formula	symmetry	functional	optical reflectivity R at 633 nm [%]
Ge2 Li4 Mn4 Rh5	P6/mmm	ML-r2SCAN meta-GGA	55
Au3 Mg1 Zn4 Zr2	P-4m2	ML-r2SCAN meta-GGA	53
B2 Ca2 Co2 Hg1	C2/m	ML-r2SCAN meta-GGA	48
Ga4 Pt3 Rh1	P4/mmm	ML-r2SCAN meta-GGA	55
Cd3 La1	Fm-3m	ML-r2SCAN meta-GGA	64
Cu1 Pb1 Y1	P6_3mc	ML-r2SCAN meta-GGA	59
Al1 Ni1 Pd1 Pt1	F-43m	ML-r2SCAN meta-GGA	58
Cr1 In2 S4	Fd-3m	ML-r2SCAN meta-GGA	17
Ba1 Pd6 Sb4	I4	ML-r2SCAN meta-GGA	55
Co1 La2 Sb1 Sr1	P4/mmm	ML-r2SCAN+rVV10	42
LaIn3Zn	Cmcm	ML-r2SCAN meta-GGA	63
B1 Fe2 Pt1 Sc4	R-3m	ML-r2SCAN meta-GGA	50